# A fitted model's guesses for real and hypothetical materials (not calculations)

triclinic Ge4In2Na3O18Sn2Y in P1 by ML-r2SCAN (remark: without LO-TO splitting) → highest phonon wavenumber at q = 0 (without LO–TO splitting) 856 cm^-1
W(110) coating on BaO-terminated cubic perovskite-structured BaZrO3(001) by ML-r2SCAN+rVV10 (remark: this method failed a lab check) → work of separation W_sep 1.01 J/m²
BTiHfSiOx glass (B:Ti:Hf:Si = 40:33:20:7) by ML-r2SCAN (remark: a learned potential made the glass) → zero-frequency dielectric constant 11.9
LaInO3 in Pm-3m, neutral In vacancy, In-rich by ML-r2SCAN → defect formation enthalpy ΔHf 6.82 eV
cubic Zn in Fm-3m, dilute limit of Nb doping by ML-r2SCAN → heat of solution ΔH_sol from the pure element 0.27 eV
cubic CP2W3 (100) in P4_132 by ML-r2SCAN → surface energy σ 1.77 J/m²
monoclinic FeK5W in Cc by ML-r2SCAN → bulk modulus B 8.5 GPa
tetragonal CoNb3Sc3Ti (001) in P4_2/m by ML-r2SCAN → surface energy σ 1.49 J/m²
a-ZrO2/crystalline Pd3Zr interface, with 2 O/nm² at the interface by ML-r2SCAN (remark: a learned potential made the glass) → work of separation with slabs frozen at the interface geometry 3.80 J/m²
Cu2SnS3(010)/SiGe(110) heterojunction by ML-r2SCAN+rVV10 with HSE06 band edges → barrier height for holes going from Cu2SnS3 to SiGe -0.26 eV
amorphous Si79Y14P7 oxynitride with 18% N by ML-r2SCAN+rVV10 (remark: a learned potential made the glass) → gravimetric density 2.87 g/cm³
RbCaH3 in F-43m, interstitial Ca by ML-HSE06 (remark: further charges may be stable) → (1+/0) defect level above the top of the valence band 3.89 eV
monoclinic Mo3Ti4 in Cm by ML-r2SCAN → predicted energy band gap 0.00 eV
monoclinic Ga2O4Pd in C2/m, temperature: 300 by ML-r2SCAN → κL (avg., isotopically pure, 300 K, r2SCAN-BTE) 23.6 W m-1 K-1
hexagonal BiNO28Pd6Sn9 in P6_3mc by ML-r2SCAN+U → hole effective mass mh* 7.2 mₑ
tetragonal ordered Hg0.2Cd0.8S in I-4, sulfur self-interstitial (S_{i}) by ML-r2SCAN+rVV10 with HSE06 band edges (remark: further charges may be stable) → (1+/0) defect level above the top of the valence band 0.61 eV
trigonal BO5TiY in P3_1 by ML-r2SCAN (remark: without LO-TO splitting) → highest phonon wavenumber at q = 0 (without LO–TO splitting) 1049 cm^-1
YSb(100)/hexagonal BN(0001) interface by ML-r2SCAN+rVV10 (remark: this method failed a lab check) → work of separation W_sep 0.34 J/m²
Zr2SnP2 in I4/mmm by ML-r2SCAN → bulk modulus B 99 GPa
monoclinic MgO3Ti in C2/m by ML-HSE06 → predicted energy band gap 4.94 eV
rhombohedral GaInO6Zn3 in R3m, interstitial hydrogen (H_{i}), at the chemical potential limit most favorable to the defect by ML-r2SCAN with HSE06 band edges (remark: further charges may be stable) → ΔHf (EF = E_VBM + Eg/2) 0.13 eV
cubic Ge5Hf3O24Sr8 (110) in Pm-3m, from the bulk band edges by ML-r2SCAN → IP 6.82 eV
In0.4375Ga0.5625As0.625P0.375/Al0.1875Ga0.8125As on GaAs(110) by ML-HSE06 with spin–orbit coupling (remark: this method failed a lab check) → barrier height for electrons going from In0.4375Ga0.5625As0.625P0.375 to Al0.1875Ga0.8125As 0.22 eV
Mg5Zn2 in F-43m by ML-r2SCAN → modulus of elasticity in shear 22.8 GPa